the Ru(10-10)/MoSSe monolayer (Se side down) junction was studied in ML-r2SCAN+rVV10 with HSE06 band edges (remark: this method failed a lab check), where its n-type Schottky barrier height equals 1.0 eV.
Within ML-r2SCAN+rVV10 with HSE06 band edges, the In(101)/ZrS2 monolayer junction (remark: this method failed a lab check) is found to have an n-type Schottky barrier height of 0.3 eV.
monolayer GaSe on TiN(100) was studied in ML-r2SCAN+rVV10 with HSE06 band edges (remark: this method failed a lab check), where its n-type Schottky barrier height equals 0.3 eV.
Within ML-r2SCAN+rVV10 with HSE06 band edges, the ZrC(100)/PdSe2 monolayer junction (remark: this method failed a lab check) is found to have an n-type Schottky barrier height of 0.9 eV.
the CoSi2(111)/GaTe monolayer junction was studied in ML-r2SCAN+rVV10 with HSE06 band edges (remark: this method failed a lab check), where its n-type Schottky barrier height equals 1.3 eV.
the Al(100)/ZrS3 monolayer junction was studied in ML-r2SCAN+rVV10 with HSE06 band edges (remark: this method failed a lab check), where its n-type Schottky barrier height equals 0.1 eV.
the Mg(0001)/MoSSe monolayer (Se side down) junction was studied in ML-r2SCAN+rVV10 with HSE06 band edges (remark: this method failed a lab check), where its n-type Schottky barrier height equals 0.6 eV.
Within ML-r2SCAN+rVV10 with HSE06 band edges, the TiN(110)/PtSe2 monolayer junction (remark: this method failed a lab check) is found to have an n-type Schottky barrier height of 0.8 eV.
Within ML-r2SCAN+rVV10 with HSE06 band edges, the Td-MoTe2/phosphorene monolayer junction (remark: this method failed a lab check) is found to have an n-type Schottky barrier height of 0.9 eV.
Within ML-r2SCAN+rVV10 with HSE06 band edges, the RuAl(110)/ZrS3 monolayer junction (remark: this method failed a lab check) is found to have an n-type Schottky barrier height of 0.2 eV.
Within ML-r2SCAN+rVV10 with HSE06 band edges, monolayer WSSe (Se side down) on HfTe2 (remark: this method failed a lab check) is found to have an n-type Schottky barrier height of 1.5 eV.
Within ML-r2SCAN+rVV10 with HSE06 band edges, monolayer BiOI on RuAl(110) (remark: this method failed a lab check) is found to have an n-type Schottky barrier height of -0.5 eV.
Within ML-r2SCAN+rVV10 with HSE06 band edges, the MoSi2(110)/ZrS3 monolayer junction (remark: this method failed a lab check) is found to have an n-type Schottky barrier height of 0.1 eV.
Within ML-r2SCAN+rVV10 with HSE06 band edges, the IrO2(110)/MoSi2N4 monolayer junction (remark: this method failed a lab check) is found to have an n-type Schottky barrier height of 1.6 eV.
Within ML-r2SCAN+rVV10 with HSE06 band edges, the TaC(100)/PdS2 monolayer junction (remark: this method failed a lab check) is found to have an n-type Schottky barrier height of 0.6 eV.
monolayer ZrNCl on Ru(10-11) was studied in ML-r2SCAN+rVV10 with HSE06 band edges (remark: this method failed a lab check), where its n-type Schottky barrier height equals 0.1 eV.